* Y4Si2NiPt [C2/c]: ML-r2SCAN plasma frequency ω_p 2.04 eV
* non-crystalline Si0.63Mg0.37O1.488N0.095: ML-r2SCAN (remark: a learned potential made the glass) estimated bandgap with tail states 3.85 eV